Learned estimates of DFT results for possibly hypothetical materials (not simulated directly):

amorphous Zn65Hf35 oxide was studied in ML-r2SCAN meta-GGA (remark: a learned potential made the glass), where its static dielectric constant equals 15.9.

Within ML-r2SCAN meta-GGA, a neutral O vacancy in AlHfVO6 [#30] (O-rich) is found to have a defect formation energy of 3.40 eV.

W2IrPt [Pmm2] was studied in ML-r2SCAN meta-GGA, where its predicted band gap equals 0.00 eV.

Rb5KF6 [#12] was studied in ML-r2SCAN meta-GGA, where its predicted band gap equals 6.56 eV.

Fm-3m NaF(100) on I4/mmm Tb2O2Te(101) was studied in ML-r2SCAN+rVV10 with HSE06 band edges (remark: 4f levels left out), where its valence offset (film less substrate) equals -5.88 eV.

AlSb/In0.5Al0.5As on GaAs0.375P0.625(001) was studied in ML-HSE06+SOC (remark: this method failed a lab check), where its hole barrier from the first layer into the second equals 0.86 eV.

SrHfTeO6 [#163] was studied in ML-HSE06 hybrid DFT, where its predicted band gap equals 4.89 eV.

a LaAl0.75Sc0.25O3/Ba0.5Pb0.5HfO3 heterostructure grown on LaAlO3(001) was studied in an ML model of a dielectric-dependent hybrid+SOC (remark: this method failed a lab check), where its electron barrier from the first layer into the second equals -1.52 eV.